# Predictions of a model fitted to DFT for possibly hypothetical materials (not calculations)

- YV6S8 (P2/m), (102) surface, from the bulk band edges: ML-HSE valence band maximum below the vacuum level 4.98 eV
- C₁₃H₁₄Cl₂B₂Pb(11-2) (No. 11), from the bulk band edges: ML-r2SCAN+rVV10 valence band maximum below the vacuum level 6.13 eV
- Ca16 O32 Os1 Si7(110) (No. 8), from the bulk band edges: ML-HSE valence band maximum below the vacuum level 4.27 eV
- Cd4 Ni1 O5(10-17) (No. 160), from the bulk band edges: ML-HSE valence band maximum below the vacuum level 5.91 eV
- Gd1 K1 S2(021) (No. 15), from the bulk band edges: ML-r2SCAN+rVV10 valence band maximum below the vacuum level 4.97 eV
- Cu3 S3 Se1 Ta1(10-4) (No. 2), from the bulk band edges: ML-HSE valence band maximum below the vacuum level 5.72 eV
- Hg1 Rb2 Se2(110) (No. 139), from the bulk band edges: ML-HSE valence band maximum below the vacuum level 4.96 eV
- Eu1 Nb3 O11 Sr2(010) (No. 71), from the bulk band edges: ML-HSE valence band maximum below the vacuum level 7.64 eV
- Na2 O4 Pd3(011) (No. 71), from the bulk band edges: ML-r²SCAN valence band maximum below the vacuum level 3.92 eV
- Rb2Cd(SeO4)2·6H2O (P21/c), (110) surface, from the bulk band edges: ML-r2SCAN+U valence band maximum below the vacuum level 7.19 eV
- Ac2 In1 O6 Sc1(010) (No. 14), from the bulk band edges: ML-HSE valence band maximum below the vacuum level 6.84 eV
- Nb1 Ru1 Sb1(100) (No. 216), from the bulk band edges: ML-r²SCAN valence band maximum below the vacuum level 4.23 eV
- Cr1 N4 Zn3(110) (No. 31), from the bulk band edges: ML-HSE valence band maximum below the vacuum level 5.82 eV
- Mn11 O24 P4(0001) (No. 151), from the bulk band edges: ML-HSE valence band maximum below the vacuum level 6.25 eV
- AgHC2O4 (P21/c), (10-2) surface, from the bulk band edges: ML-HSE valence band maximum below the vacuum level 7.09 eV
- Gd2NCl3 (Pbcn), (111) surface, from the bulk band edges: ML-HSE valence band maximum below the vacuum level 6.90 eV